Estimated by a model fitted to DFT

* SiC (space group #186), indium interstitial migration, 4H, charge state +3: surrogate HSE06 hybrid DFT migration barrier 2.28 eV